Estimates from a network trained on simulations for materials that may not exist (not simulated directly):

Pt3AsSe3 [Ccce, no. 68] | ML-r2SCAN+rVV10 | elastic shear modulus 27.8 GPa
Eu2Cu7Al3 [Pnnm, no. 58] | ML-r²SCAN | plasma energy 3.40 eV
C12H15N3O4 [P1, no. 1] | ML-r2SCAN+rVV10 | effective mass (holes) 8.8 m₀
YZnOs3Pd3 [Fdd2, no. 43] | ML-LDA | estimated band gap 0.00 eV
perovskite LaRhO3(001)/hexagonal WSe2(0001) heterostructure | ML-r2SCAN+rVV10 with HSE06 band edges | valence band offset of LaRhO3 with respect to WSe2 -0.34 eV
TlKSbF5 [Cmcm, no. 63] | ML-HSE06 | electronic dielectric constant 2.59
Sr2PAt [Fd-3m], P on At's site, in the growth that favours it most | ML-r2SCAN with HSE06 band edges (remark: further charges may be stable) | E_form (EF at midgap) 1.09 eV
ZrAg contact to β-Ga2O3(100) | ML-r2SCAN with HSE06 band edges (remark: this method failed a lab check) | ΦBn 0.06 eV
amorphous Mg0.9La0.1O0.64N0.27 on monolayer WSe2 | ML-r2SCAN with hybrid band edges (remark: a learned potential made the glass; this method failed a lab check) | ΔEc (Mg0.9La0.1O0.64N0.27 relative to WSe2) 1.67 eV
GaTiOF5 [P1, no. 1] | ML-HSE06 | estimated band gap 5.63 eV
NaCaZnAlS4 [I-4] | ML-r²SCAN | estimated band gap 3.53 eV
Al4N3As [P-43m, no. 215], As_{Al} defect | ML-r2SCAN+rVV10 with HSE06 band edges (remark: further charges may be stable) | donor level (+1/0) above Ev 1.49 eV
Ca2Pt3Si [P63/mmc] | ML-r²SCAN | plasma energy 3.89 eV
Cd(OH)Cl [P6_3mc, no. 186] | ML-r2SCAN+U | compression modulus 46.0 GPa
Sr2SnO4 [I4/mmm, no. 139], Li_{Sr} defect, in the growth that favours it most | ML-r2SCAN with HSE06 band edges (remark: further charges may be stable) | E_form (EF at midgap) 1.06 eV
Ba2C4N2Cl2O5 [P2] | ML-r²SCAN | ε(0) 7.5